Surrogate-model predictions

1. B4 ZnO, nearest-neighbor pair of interstitial F and a C_O substitution: estimated HSE06 (remark: shallow levels aren't counted) energy of the +5/+3 transition below the conduction band bottom 2.26 eV
2. ZnTe in F-43m, P-on-Te substitution directly beside substitutional Ti on the Zn site: ML-HSE06 (remark: shallow levels aren't counted) E_C − ε(0/-1) 1.07 eV
3. zinc-blende InP, In vacancy beside As in place of one In atom: ML-predicted HSE06 (remark: shallow levels aren't counted) ε(0/-1) measured down from the conduction band edge 0.8 eV
4. zinc-blende AlAs, Li at an interstitial site paired with Sn at a site normally held by Al at nearest-neighbour distance: ML-predicted HSE06 (remark: shallow levels aren't counted) distance of the +2/0 level below the conduction band 0.24 eV
5. Si-I, Re on Si's site next to interstitial Ni: estimated HSE06 (remark: shallow levels aren't counted) +2/+1 level below the conduction band minimum 0.66 eV
6. diamond-cubic Ge, 1NN complex of the As_Ge substitutional defect with a single Cr interstitial: estimated HSE06 (remark: shallow levels aren't counted) charge transition level (+1/0) below the conduction band minimum 0.03 eV
7. 4H-SiC, Cl atom occupying a C site paired with an extra, interstitial Ni atom: estimated HSE06 (remark: shallow levels aren't counted) energy of the +1/0 transition below the conduction band bottom 0.58 eV
8. molybdenite (MoS2) in P63/mmc, F on S's site next to interstitial Li: ML-predicted HSE06 (remark: shallow levels aren't counted) +1/0 thermodynamic level below the CBM 0.73 eV
9. wurtzite AlN in P63mc, Ga_Al-Sn_Al complex: surrogate HSE06 (remark: shallow levels aren't counted) depth of the +1/-1 level below the CBM 1.11 eV
10. zinc-blende GaAs in F-43m, Ge_Ga substitution next to a Be_i interstitial: ML-HSE06 (remark: shallow levels aren't counted) transition level below conduction band (+3/+1) 0.82 eV
11. CaF2 in Fm-3m, substitutional Lu on the Ca site in the first coordination shell of interstitial F: estimated HSE06 (remark: shallow levels aren't counted) CBM-referenced depth of ε(+1/0) 8.08 eV
12. hexagonal La2O3 in P-3m1, Fe-on-La substitution immediately neighbouring C substituting for La: estimated HSE06 (remark: shallow levels aren't counted) E_C − ε(+4/+3) 4.94 eV